Crystal & Functional & Spacing [Å] \\
\hline
Bi(0001)/Sr-terminated SrVO$_3$(001) interface & ML-r2SCAN+rVV10 & 3.37 \\
Sn(100)/BeAl$_2$O$_4$(100) interface & ML-r2SCAN+rVV10 & 2.25 \\
Pt(111)/NbB(010) interface & ML-r2SCAN+rVV10 & 2.13 \\
La(111)/AlF$_3$(10$\bar{1}$0) interface & ML-r2SCAN+rVV10 & 1.72 \\
Mo(110) on TiSi(210) (FeB structure) & ML-r2SCAN+rVV10 & 1.88 \\
Ir(001) on LaPO4(010) (monazite structure) & ML-r2SCAN+rVV10 & 2.01 \\
Pt(001)/Al-terminated Ti$_2$AlN(0001) interface & ML-r2SCAN+rVV10 & 1.85 \\
CuPd(110)/NiGe(011) interface & ML-r2SCAN+rVV10 & 1.72 \\
Nb(110)/WO$_2$(111) interface & ML-r2SCAN+rVV10 & 1.49 \\
Au(111)/TiAl-terminated Ti$_3$AlC(001) interface & ML-r2SCAN+rVV10 & 2.12 \\
Al(111)/Al-terminated Nb$_2$AlC(0001) interface & ML-r2SCAN+rVV10 & 2.34 \\
Tl(0001)/polar orthorhombic hafnia-type HfO$_2$(100) interface & ML-r2SCAN+rVV10 & 2.49 \\
Co(0001)/MoN-terminated MoN(11$\bar{2}$0) interface & ML-r2SCAN+rVV10 & 1.90 \\
NiAl(110)/WC-terminated W$_2$C(110) interface & ML-r2SCAN+rVV10 & 1.54 \\
CuZn(110)/LaAlO$_3$(10$\bar{1}$0) interface & ML-r2SCAN+rVV10 & 1.93 \\
La(111)/B-terminated AlB$_2$(10$\bar{1}$4) interface & ML-r2SCAN+rVV10 & 1.73 \\